# Predictions of a model fitted to DFT for real and hypothetical materials

| compound | space group | case | functional | remark | result |
|---|---|---|---|---|---|
| Be1 O3 Zn2 | P42/mnm | V_Be center, in the growth that favours it most | ML-r2SCAN with HSE06 band edges | further charges may be stable | formation energy with Fermi level in mid gap 3.39 eV |
| LaPd6Bi | Cm | - | ML-r2SCAN meta-GGA | - | plasma frequency 3.04 eV |
| a-MgSiO3/indium arsenide heterojunction | - | - | ML-r2SCAN with hybrid band edges | a learned potential made the glass; this method failed a lab check | electron barrier 4.20 eV |
| Bi1 Ca3 O6 Rh1 | R-3c | at 300 K | ML-r2SCAN meta-GGA | - | isotopically pure lattice thermal conductivity 2.51 W/(m K) |
| melt-quenched amorphous Se-Sb-In (16 at.% Sb and 16 at.% In, balance Se) | - | - | ML-r2SCAN with HSE06's shift | a learned potential made the glass; this method failed a lab check | predicted Tauc gap 1.28 eV |
| amorphous S55Sn34Nb11 oxide | - | - | ML-r2SCAN+rVV10 | a learned potential made the glass | Young's modulus 58 GPa |
| melt-quenched amorphous (Hf0.56Te0.44)O2 | - | - | ML-r2SCAN+rVV10 | a learned potential made the glass | formation energy -2.56 eV/atom |
| Y6PTe3 | Cmmm | - | ML-r2SCAN meta-GGA | - | shear modulus 32.2 GPa |
| C12H16GeO2Sn8 | P-1 | - | ML-r2SCAN+rVV10 | - | electron effective mass 1.03 m_e |
| lanthanum gallate/K0.5Ag0.5Ta0.75Nb0.25O3, pseudomorphic on LaGaO3(001) | - | - | an ML model of a dielectric-dependent hybrid with spin–orbit coupling | this method failed a lab check | hole barrier from the first layer into the second -0.46 eV |
| aluminum (Al) | Im-3m | single copper impurity atom | ML-r2SCAN meta-GGA | - | heat of solution from its element -0.09 eV |
| Sn1 Sr1 Te3 (001) | P212121 | - | ML-r2SCAN meta-GGA | - | surface energy 0.23 J/m2 |
| ZrHfIn | P63mc | - | ML-r2SCAN meta-GGA | without LO-TO splitting | highest zone-center phonon 189 cm-1 |
| F-43m CuI(110) on R-3m KPrO2(10-14) | - | - | ML-r2SCAN+rVV10 with HSE06 band edges | 4f levels left out | valence offset (film less substrate) 0.94 eV |
| a-AlNbO4/gallium phosphide heterojunction | - | - | ML-r2SCAN with hybrid band edges | a learned potential made the glass; this method failed a lab check | electron barrier 0.60 eV |
| CoMn2OSe2 | Pmmn | at 300 K | ML-r2SCAN meta-GGA | - | isotopically pure lattice thermal conductivity 3.8 W/(m K) |
| Na1 P1 Pt3 Re4 Ti5 (111) | P4/nmm | - | ML-r2SCAN meta-GGA | - | surface energy 2.00 J/m2 |
| Cl1 Dy1 F2 | Cmcm | - | ML-r2SCAN+rVV10 | 4f levels left out | predicted band gap 5.62 eV |
| In1 Rh1 Sb2 (001) | Immm | - | ML-r2SCAN meta-GGA | - | work function 4.41 eV |
| BaPd2S4 | P21/m | - | ML-r2SCAN meta-GGA | - | predicted band gap 1.04 eV |
| Eu2 Ge3 P6 Pd1 Pt15 | P-42m | - | ML-r2SCAN meta-GGA | - | formation energy -0.66 eV/atom |
| Mg7Be16Bi2Te23 | P1 | - | ML-HSEsol | - | predicted band gap 1.03 eV |
| β-Al0.25In0.5Ga1.25O3/β-Al1.25In0.25Ga0.5O3, pseudomorphic on β-Ga2O3(001) | - | - | an ML model of a dielectric-dependent hybrid with spin–orbit coupling | this method failed a lab check | hole barrier from the first layer into the second 0.41 eV |
| Cu1 Ir1 O7 Te2 | P21/c | - | ML-HSE06 hybrid DFT | - | electronic permittivity 5.06 |